H_i in tetragonal In2S3 was studied in ML-r²SCAN with HSE06 band edges (remark: further charges may be stable), where its transition level above valence band (+1/0) equals 1.84 eV. Within ML-r²SCAN with HSE06 band edges, F_Se in RuPSe (space group P2_1/c, No. 14) (remark: further charges may be stable) is found to have a transition level above valence band (+1/0) of 0.26 eV.